Surrogate-model predictions for known or invented materials (not simulated directly):

ML-r²SCAN predicts that TaGe2 in contact with AlN(10-10) has an interfacial energy σ of 2.40 J m-2.

ML-r²SCAN predicts that ScIn3 in contact with InP(001) has an interfacial energy σ of 0.21 J m-2.